Formula & Symmetry & Theory & Electron effective mass m* [m0] \\
\hline
Ag₂Nb₄O₁₁ & R3c, no. 161 & ML-DFT-r2SCAN & 2.36 \\
C₁₆H₂₂N₂O₅ & P1, no. 1 & ML-r²SCAN+rVV10 & 9.0 \\
Lu₃NbO₇ & Cmce, no. 64 & ML-DFT-r2SCAN & 2.17 \\
TlPbVS4 & P21/m & ML-r²SCAN+rVV10 & 2.62 \\
ordered CsNa₂PBr₄.₅Cl₁.₅ & I4̄2d, no. 122 & ML-r²SCAN+rVV10 & 1.65 \\
CsGeAsCl₆ & P312, no. 149 & ML-r²SCAN+rVV10 & 1.24 \\
C₆H₁₆F₄N₂Si & P2₁, no. 4 & ML-r²SCAN+rVV10 & 2.08 \\
KPbVCl6 & Pc & ML-r²SCAN+U+rVV10 & 12.1 \\
Pa3SeS2I9 & Cm & ML-r²SCAN+rVV10 & 20.4 \\
ordered Na₃Sr₃Al₀.₄Ga₀.₆P₄ & P1̄, no. 2 & ML-DFT-r2SCAN & 0.54 \\
LaCdSbO & P3̄, no. 147 & ML-DFT-r2SCAN & 0.61 \\
VCrSbPPbO₁₀ & P2₁, no. 4 & ML-DFT-r2SCAN & 4.5 \\
SrCaScO3Cl & P4/nmm & ML-r²SCAN, without spin-orbit coupling, over all directions & 0.71 \\
KNdPtO3 & C2/m & ML-DFT-r2SCAN & 0.47 \\
BePdSe₂ & P4₂/mmc, no. 131 & ML-DFT-r2SCAN & 0.45 \\
Cs₅Nb₂Se₄Cl₉ & Immm, no. 71 & ML-r²SCAN+rVV10 & 4.3 \\
WSbO₅ & I2₁3, no. 199 & ML-DFT-r2SCAN & 2.45 \\
NaNi₂(SeO₄)₂(OH)·H₂O & Cm, no. 8 & ML-r²SCAN+U & 0.52 \\
Ca3TcH7 & P63/mmc & ML-DFT-r2SCAN & 1.30 \\
Fe₂ClF₁₁ & Ibam, no. 72 & ML-r²SCAN+rVV10 & 10.0 \\
C₅H₅NSbRe & Pna2₁, no. 33 & ML-r²SCAN+rVV10 & 2.9 \\
Rb3CdNi2F9 & P-3m1 & ML-r²SCAN+U & 1.43 \\
Li₂SbPF₁₂ & C2, no. 5 & ML-DFT-r2SCAN & 1.39 \\
ErCr5WF18 & R32 & ML-r²SCAN+U & 3.8 \\